However they are worded, all statements below give machine-learned estimates of the named method's results, not calculations or measurements. Some random noise has been added.

For a vacant site bordered by one C and three Zn in substitutional positions in Ge, the vacancy-dopant cluster binding energy (amount by which the neutral cluster lies below all its isolated neutral parts) expected from ML-predicted HSE06 is about 2.5 eV.
If ML-predicted HSE06 is used for Bi on Ge's site next to Ta on Ge's site in diamond-cubic Ge (Fd-3m), the resulting binding energy (> 0 is attractive) for neutral defects is 0.6 eV.
For interstitial silver next to a chromium substitutional in diamond cubic Si (Fd3̄m, #227), the pairing energy (neutral defects, positive means attraction) expected from ML-predicted HSE06 is 2.9 eV.
When the complex formed when a single S interstitial joins the vacancy-centred Al4V cluster in diamond cubic Si (Fd-3m) (remark: all defects neutral) is treated with ML-predicted HSE06, the stepwise interstitial binding energy is about 5.9 eV.
Applied to a palladium–yttrium defect pair (Pd_i–Y_Si) in diamond cubic elemental silicon (Fd-3m, no. 227), ML-predicted HSE06 gives the E_b for neutral defects (isolated defects minus complex) as 2.3 eV.
In the ML-predicted HSE06 description of the Ru_Ge-Ru_Si associate in zinc-blende SiGe (compositionally ordered alloy), the binding energy Eb (neutral pair from neutral constituents, positive = bound) is about 0.20 eV.
We report the ML-predicted HSE06 binding energy (positive if they attract) (between neutral defects) for the Ga-Pd pair (Ga_Ge–Pdᵢ) in diamond-cubic Ge (Fd3̄m, #227) as 0.9 eV.
With ML-predicted HSE06, the complex binding energy (neutral defects, isolated defects minus complex) for Sn on Ge's site next to Sr on Ge's site in diamond-cubic Ge (Fd-3m) is 0.52 eV.
The ML-predicted HSE06 result for the complex binding energy for neutral defects (positive if bound) of the F-Cl pair (F(i)–Cl(i)) in diamond cubic Si (Fd-3m, cubic) is 0.93 eV.
This section concerns a Ca-on-Si substitution next to a Ru-on-Si substitution in zinc-blende SiGe (alloy with ordered site occupancy), whose binding energy (positive if they attract) (between neutral defects) in ML-predicted HSE06 is about 0.9 eV.
For an interstitial Fe atom attached to a vacancy decorated with three Sb on adjacent substitutional sites in diamond-cubic Ge, we find the ML-predicted HSE06 neutral-interstitial binding energy to be about 2.25 eV.
For Zn on Si's site next to interstitial Ni in zinc-blende SiGe (F-43m, an ordered alloy), the binding energy (positive if they attract) (between neutral defects) at the ML-predicted HSE06 level of theory is 1.63 eV.
The ML-predicted HSE06 result for the neutral-interstitial binding energy of the dopant-decorated vacancy NV in diamond cubic Si (Fd-3m) after capturing an interstitial F atom is 3.01 eV.
The ML-predicted HSE06 prediction for the binding energy (positive means attraction) for neutral defects of a palladium–boron defect pair (Pd(Ge)–B(i)) in zincblende Si0.5Ge0.5 (ordered arrangement of the alloy atoms) is 2.97 eV.
What does ML-predicted HSE06 give for the association energy (positive = bound) for neutral pair from neutral constituents of a defect pair of interstitial Ti and Ta on a lattice site (Ti_i–Ta_Si) in Si-I? 1.7 eV.
